1. La5YIn3Ga3 (P-6c2, No. 188): ML-r2SCAN meta-GGA plasma frequency 1.89 eV
2. Ca4Ta2O9 (P-3c1, No. 165): ML-r2SCAN meta-GGA mean electron effective mass 2.66 electron masses
3. orthorhombic CaSnO3, oxygen vacancy hopping, ion charge: -2, path: the easiest: ML-HSE06 on a learned potential's paths migration barrier 0.78 eV
4. amorphous Si35W36Ti29: ML-r2SCAN meta-GGA (remark: a learned potential made the glass; the modulus is about 15% above a fully relaxed glass's) Young's modulus 195 GPa
5. C11H11F3N2O3S(012) slab (P-1, No. 2), from the bulk band edges: ML-r2SCAN meta-GGA ionization potential 6.19 eV
6. Ag2RaO2 (C2/c): ML-HSE06 hybrid DFT electronic permittivity 4.79
7. NaPS3 (Pnma, No. 62): ML-r2SCAN and r2SCAN+rVV10 electronic permittivity 4.08
8. VCr5Rh6 (Immm): ML-r2SCAN meta-GGA bulk modulus 192 GPa
9. TiNiGe(112) slab (Pnma, No. 62): ML-r2SCAN meta-GGA surface energy 1.97 J/m²
10. CuBO2 (Fddd, No. 70): ML-r2SCAN meta-GGA estimated band gap 1.87 eV
11. Mo3Sb (I-43d): ML-r2SCAN meta-GGA shear modulus 97 GPa
12. Cmcm InPO4(011) on Cm ScAl3N4(010) [wurtzite (11-20)]: ML-r2SCAN+rVV10 (remark: this method failed a lab check) work of separation 1.64 J/m²